Surrogate-model predictions

ML-predicted r²SCAN+rVV10 predicts that orthorhombic CrB(010)/tetragonal InGaSb2(100) [zincblende (110)] (remark: this method failed a lab check: work of separation) has a work per unit area to separate the interface into two free surfaces of 2.5 J/m^2.

ML-predicted r²SCAN+rVV10 gives Im-3m Cs(100) on F-43m AlSb(100) (remark: this method failed a lab check: work of separation) a work per unit area to separate the interface into two free surfaces of 1.3 J/m^2.

ML-predicted r²SCAN+rVV10 gives P63/mmc Pr(0001) on Pm-3m YZn(110) a work per unit area to separate the interface into two free surfaces of 1.9 J/m^2.

ML-predicted r²SCAN+rVV10 gives cubic Nb3Pt(100)/cubic NaF(100) (remark: this method failed a lab check: work of separation) a work per unit area to separate the interface into two free surfaces of 0.8 J/m^2.

ML-predicted r²SCAN+rVV10 predicts that orthorhombic Nb2B3(010)/rhombohedral Ni3C(10-14) has a work per unit area to separate the interface into two free surfaces of 5.4 J/m^2.

ML-predicted r²SCAN+rVV10 predicts that P63/mmc Zn(0001) on Fd-3m LuRh2(111) has a work per unit area to separate the interface into two free surfaces of 3 J/m^2.

ML-predicted r²SCAN+rVV10 gives bcc Mo(100)/orthorhombic SrSnO3(001) (remark: this method failed a lab check: work of separation) a work per unit area to separate the interface into two free surfaces of 3.2 J/m^2.

ML-predicted r²SCAN+rVV10 gives tetragonal Hf3Ge2(110)/hexagonal LaCu2(0001) a work per unit area to separate the interface into two free surfaces of 3.5 J/m^2.

ML-predicted r²SCAN+rVV10 predicts that Ni(001) on BN(0001) (layered boron nitride structure) (remark: this method failed its lab check) has a reversible work per unit area to separate the interface into two free surfaces of 0.5 J/m^2.

ML-predicted r²SCAN+rVV10 gives P63/mmc NiAs(10-11) on I41md TaAs(101) a work per unit area to separate the interface into two free surfaces of 3.5 J/m^2.

ML-predicted r²SCAN+rVV10 gives Pnma PtSi(101) on I4/mmm Pt2Si(100) a work per unit area to separate the interface into two free surfaces of 2.7 J/m^2.

ML-predicted r²SCAN+rVV10 gives P63/mmc InSe(0001) on I4/mmm La2O2Te(101) a work per unit area to separate the interface into two free surfaces of 0.4 J/m^2.

ML-predicted r²SCAN+rVV10 predicts that Pnma FeB(110) on I4/mcm W5Si3(110) has a work per unit area to separate the interface into two free surfaces of 4.3 J/m^2.

ML-predicted r²SCAN+rVV10 predicts that MAX-phase Ti2AlN(0001)/paraelectric BaAl2O4(0001) (remark: this method failed a lab check: work of separation) has a work per unit area to separate the interface into two free surfaces of 2.4 J/m^2.

ML-predicted r²SCAN+rVV10 gives tetragonal SrHBr(001)/cubic ZnS(100) a work per unit area to separate the interface into two free surfaces of 0.2 J/m^2.

ML-predicted r²SCAN+rVV10 predicts that C49 ZrSi2(010)/L21 Co2MnAl(100) has a work per unit area to separate the interface into two free surfaces of 4.1 J/m^2.

ML-predicted r²SCAN+rVV10 gives α-Ga(111)/hexagonal Ba4Ta2O9(10-10) (remark: this method failed a lab check: work of separation) a work per unit area to separate the interface into two free surfaces of 0.7 J/m^2.

ML-predicted r²SCAN+rVV10 gives Pm-3m AuZn(110) on Fd-3m MgSc2S4(110) (remark: this method failed a lab check: work of separation) a work per unit area to separate the interface into two free surfaces of 0.9 J/m^2.

ML-predicted r²SCAN+rVV10 gives cubic BP(100)/cubic PbTe(110) a work per unit area to separate the interface into two free surfaces of 0.9 J/m^2.

ML-predicted r²SCAN+rVV10 gives orthorhombic YSi(001)/orthorhombic NiGe(011) a work per unit area to separate the interface into two free surfaces of 2.3 J/m^2.

ML-predicted r²SCAN+rVV10 predicts that Pnma Ca2SiO4(100) on R-3m CuAlO2(01-12) has a work per unit area to separate the interface into two free surfaces of 0.7 J/m^2.

ML-predicted r²SCAN+rVV10 gives rhombohedral Bi(0001)/CrB-type TaB(010) a work per unit area to separate the interface into two free surfaces of 1.9 J/m^2.

ML-predicted r²SCAN+rVV10 gives tetragonal Ta2Ni(110)/tetragonal ZrO2(001) (remark: this method failed a lab check: work of separation) a work per unit area to separate the interface into two free surfaces of 3.1 J/m^2.

ML-predicted r²SCAN+rVV10 gives cubic Nb3Al2C(100)/tetragonal Nb4N5(001) a work per unit area to separate the interface into two free surfaces of 3.5 J/m^2.